crystal	space group	system	method	remark	result
BL CuC2Te2O6F6	-	-	ML-r2SCAN+rVV10	this method failed a lab check	work of separation 0.282 J/m2
amorphous Si69Ta19Sc12 oxynitride with 27% N	-	-	ML-r2SCAN	a learned potential made the glass	E_form -2.41 eV atom⁻¹
Y5HoGe6O22	P63/m, no. 176	-	ML-r2SCAN	-	hole effective mass 7.5 m₀
Gd16La15AlO48	R3	-	ML-HSE06	-	predicted Eg 5.37 eV
SrHf0.75Sn0.25O3/LaScO3 on PbZr0.5Hf0.5O3(001)	-	-	an ML model of a dielectric-dependent hybrid+SOC	this method failed a lab check	conduction band offset (LaScO3 relative to SrHf0.75Sn0.25O3) 0.04 eV
KLaMgTeO6	I-4, no. 82	Te_La defect, growth conditions giving the lowest defect formation energy	ML-r2SCAN with HSE06 band edges	further charges may be stable	defect formation energy at mid-gap 2.05 eV
amorphous SiO2–HfO2 dielectric stack incorporating a layer of La–Sm–O with cation fractions of 75% La and 25% Sm	-	-	ML-r2SCAN	a learned potential made the glass; this method failed a lab check; the HfO2 is largely crystalline	ΔVth -0.613 V
AlGa3As4	P-43m, no. 215	Vac_Ga defect, growth conditions giving the lowest defect formation energy	ML-r2SCAN+rVV10 with HSE06 band edges	further charges may be stable	defect formation energy at mid-gap 2.57 eV
MoSn15Ge16Si32	P-4, no. 81	(001) surface	ML-r2SCAN	-	surface energy 1.09 J/m2
ruthenium(0001)/Sr2Sn(100)	-	-	ML-r2SCAN+rVV10	this method failed a lab check	work of separation 1.80 J/m2
SrCaLu2O5	Pnma, no. 62	-	ML-r2SCAN+U	-	bulk elastic modulus 125 GPa
Zr3Rh2IrGa3	P-62m	(11-23) surface	ML-r2SCAN	-	surface energy 1.86 J/m2
CaYSn2	Amm2, no. 38	-	ML-r2SCAN	-	electron-phonon resistivity at 300 K 47 μΩ·cm
CsRe3MoF7	P1, no. 1	at T = 300 K	ML-r2SCAN+U	-	isotopically pure κph 0.96 W/m-K
LiBe2GaTe4	C2/m, no. 12	(101) surface	ML-r2SCAN+rVV10	-	ionization energy 5.45 eV
LiPdRhO4	Imma, no. 74	-	ML-HSE06	-	predicted Eg 1.90 eV
Na3InO3	P21/c, no. 14	-	ML-r2SCAN, quasi-harmonic to first order	-	r²SCAN orientation-averaged coefficient of linear thermal expansion at 300 K 19.6 10⁻⁶/K
NaNO3	R3c, no. 161	-	ML-GW (G0W0@r2SCAN)	-	predicted Eg 7.62 eV
monolayer WSe2 on Ni(111)	-	-	ML-r2SCAN+rVV10	-	unrelaxed work of separation W_sep 1.07 J/m2
Cmcm BaPdS2(110) on P-6c2 BaTiSi3O9(0001)	-	-	ML-r2SCAN+rVV10 with HSE06 band edges	-	valence band offset (BaPdS2 relative to BaTiSi3O9) 2.62 eV
C2/m SrBi2O4(100) on I4/mmm La2O2Te(101), fit 2	-	-	ML-r2SCAN+rVV10 with HSE06 band edges	-	valence band offset (SrBi2O4 relative to La2O2Te) -2.04 eV
amorphous SiO2–Al2O3–Sc2O3–TiO2 (51.7 mol% SiO2, 16.6 mol% Al2O3, 15.9 mol% Sc2O3, 15.9 mol% TiO2)	-	-	ML-r2SCAN	a learned potential made the glass	E_form -3.16 eV atom⁻¹
amorphous Ta2O5–Nb2O5–La2O3 (53 mol% Ta2O5, 39 mol% Nb2O5, 8 mol% La2O3)	-	-	ML-r2SCAN	a learned potential made the glass	static dielectric constant ε0 20.7
ZrNbCO4F5	R-3m, no. 166	-	ML-r2SCAN	-	ΔEf -2.98 eV atom⁻¹
magnesium telluride (10-10)/TaRuSb(110) heterojunction	-	-	ML-r2SCAN+rVV10 with HSE06 band edges	-	valence band offset (MgTe relative to TaRuSb) -1.22 eV
ScVO4	Cmcm, no. 63	O_i defect, growth conditions giving the lowest defect formation energy	ML-r2SCAN with HSE06 band edges	further charges may be stable	defect formation energy at mid-gap 2.65 eV
amorphous In35Sb34S31 (at.%)	-	-	ML-r2SCAN with HSE06's shift	a learned potential made the glass; this method failed a lab check	predicted Tauc optical gap 0.31 eV
amorphous In48Al27Zn14Ag11 oxide	-	-	ML-r2SCAN+rVV10	a learned potential made the glass	gravimetric density 5.85 g/cm³
LaYIn2Co8	Pmm2, no. 25	-	ML-r2SCAN	-	predicted Eg 0.00 eV
GaZrSe	P4/nmm, no. 129	single Zr ↔ Se site swap, charge: 0	ML-r2SCAN+rVV10	-	site-exchange energy for two neighboring atoms 4.98 eV
Sr4GaP4	P42/nmc	-	ML-r2SCAN+rVV10	-	unscreened plasma frequency 1.71 eV
amorphous SiO2–ZrO2–P2O5–La2O3 (53.1 mol% SiO2, 33.9 mol% ZrO2, 7.3 mol% P2O5, 5.6 mol% La2O3)	-	-	ML-r2SCAN	a learned potential made the glass	static dielectric constant ε0 9.3